Machine-learning estimates, not calculations

1. Mo (110) on FeB-structured TiB (101): ML-estimated r2SCAN+rVV10 (remark: this method has passed no lab check, and failed one on pairs that react) interface separation energy 4.3 J m⁻²
2. Cmcm Hf3AlN(021) on Fm-3m SrO(100): ML-estimated r2SCAN+rVV10 (remark: this method failed a lab check: work of separation) work of separation per unit area 1.15 J m⁻²
3. film of Ni₂Ge (001) on HoTl (100): ML-estimated r2SCAN+rVV10 work of separation per unit area 3.89 J m⁻²
4. film of ScAl₃ (111) on MgTi₂O₅ (001): ML-estimated r2SCAN+rVV10 (remark: this method failed a lab check: work of separation) work of separation per unit area 1.44 J m⁻²
5. film of Dy (0001) on Cu₂ZnSiS₄ (010): ML-estimated r2SCAN+rVV10 (remark: this method failed a lab check: work of separation) work of separation per unit area 1.92 J m⁻²
6. film of WSi₂ (101) on CaCO₃ (213̄4): ML-estimated r2SCAN+rVV10 (remark: this method failed a lab check: work of separation) work of separation per unit area 0.81 J m⁻²
7. film of HfRu (110) on CeO₂ (111): ML-estimated r2SCAN+rVV10 (remark: this method failed a lab check: work of separation) work of separation per unit area 2.57 J m⁻²
8. C2/m Nb2Se(001) on P63/mmc Be(10-11): ML-estimated r2SCAN+rVV10 work of separation per unit area 1.47 J m⁻²
9. film of Cu₃Au (100) on MgS (100): ML-estimated r2SCAN+rVV10 (remark: this method failed a lab check: work of separation) work of separation per unit area 1.09 J m⁻²
10. P63/mmc Zr2InN(0001) on Fm-3m PtIn2(110): ML-estimated r2SCAN+rVV10 work of separation per unit area 3.32 J m⁻²
11. film of Na (100) on TiGa₃ (112): ML-estimated r2SCAN+rVV10 work of separation per unit area 0.96 J m⁻²
12. film of bcc W (100) on ZnTe (110): ML-estimated r2SCAN+rVV10 (remark: this method failed a lab check: work of separation) work of separation per unit area 2.3 J m⁻²
13. film of PtGeSe (010) on FeAs₂ (101): ML-estimated r2SCAN+rVV10 work of separation per unit area 1.61 J m⁻²
14. Fe (110) on Fe2P-structured Pd₂Si (0001): ML-estimated r2SCAN+rVV10 (remark: this method has passed no lab check, and failed one on pairs that react) interface separation energy 3.45 J m⁻²
15. Im-3m K(111) on Fm-3m Pt(111): ML-estimated r2SCAN+rVV10 work of separation per unit area 1.88 J m⁻²
16. film of cubic CdSe (111)A on Cr₂O₃ (0001): ML-estimated r2SCAN+rVV10 work of separation per unit area 0.79 J m⁻²